non-crystalline Al₀.₁₅Ag₀.₀₆Se₀.₅₇S₀.₂₂ | ML-r2SCAN with HSE06's shift (remark: a learned potential made the glass; this method failed a lab check) | estimated Tauc gap 1.17 eV